Estimates for ideal, clean interfaces

NiF2(100)/HfS2(0001) / ML-r2SCAN+rVV10 / work of separation 0.28 J/m²
ZnO(10-10)/TiS3(10-1) / ML-r2SCAN+rVV10 / work of separation 0.67 J/m²
RbTbSe2(0001)/Y2GeO5(110) / ML-r2SCAN+rVV10 / work of separation 0.39 J/m²
R-3c Ni3C(01-12) on Fmmm Rb2P3(001) / ML-r2SCAN+rVV10 (remark: this method failed a lab check: work of separation) / work of separation 0.63 J/m²
YP(100)/Ti2AlN(10-10) / ML-r2SCAN+rVV10 / work of separation 1.16 J/m²
Cu2MgSiSe4(010)/GeS2(001) / ML-r2SCAN+rVV10 / work of separation 0.21 J/m²
Pm-3m LaPd3(110) on Pa-3 PtAs2(100) / ML-r2SCAN+rVV10 (remark: this method failed a lab check: work of separation) / work of separation 2.46 J/m²
Cu(100)/orthorhombic SrZrO3(001) / ML-r2SCAN+rVV10 (remark: this method failed a lab check: work of separation) / work of separation 1.18 J/m²
ThSe(100)/TiAl(101) / ML-r2SCAN+rVV10 / work of separation 1.78 J/m²
Im-3m Li(110) on Fm-3m Pt(100) / ML-r2SCAN+rVV10 / work of separation 4.2 J/m²
Ni(111) on Na2O(111) (antifluorite structure) / ML-r2SCAN+rVV10 (remark: this method failed a lab check: a work of adhesion's change between two substrates) / work of separation 0.64 J/m²
AuZn(111)/MoO3(100) / ML-r2SCAN+rVV10 (remark: this method failed a lab check: work of separation) / work of separation 0.99 J/m²
SrMg(100)/CoGe(110) / ML-r2SCAN+rVV10 / work of separation 2.46 J/m²
ZrTe3(10-1)/Ta2AlC(0001) / ML-r2SCAN+rVV10 / work of separation 2.77 J/m²
Tl(0001) on Ta-terminated TaN(10−11) (tungsten carbide structure) / ML-r2SCAN+rVV10 (remark: this method has passed no lab check, and failed one on pairs that react) / work of separation 2.11 J/m²
Fe2B(001)/ZnO(10-10) / ML-r2SCAN+rVV10 (remark: this method failed a lab check: work of separation) / work of separation 1.73 J/m²
Fm-3m HgPo(100) on Fm-3m Al(100) / ML-r2SCAN+rVV10 / work of separation 1.24 J/m²
Pnnm Pd2B(101) on R-3m RbLuO2(0001) / ML-r2SCAN+rVV10 (remark: this method failed a lab check: work of separation) / work of separation 0.56 J/m²
Pm-3m TiIr3(111) on Fm-3m Pd(100) / ML-r2SCAN+rVV10 / work of separation 4.45 J/m²
TiN(100)/Ti9Se2(010) / ML-r2SCAN+rVV10 / work of separation 2.07 J/m²
Sc5Si3(10-10)/FeBO3(10-11) / ML-r2SCAN+rVV10 (remark: this method failed a lab check: work of separation) / work of separation 2.97 J/m²
P-3m1 Ni2In3(01-11) on P6222 CrSi2(10-10) / ML-r2SCAN+rVV10 (remark: this method failed a lab check: work of separation) / work of separation 2.61 J/m²
NdAlO3(0001)/hexagonal GaN(10-10) / ML-r2SCAN+rVV10 / work of separation 1.77 J/m²
tetragonal YSi2(001)/ZrC(100) / ML-r2SCAN+rVV10 / work of separation 2.28 J/m²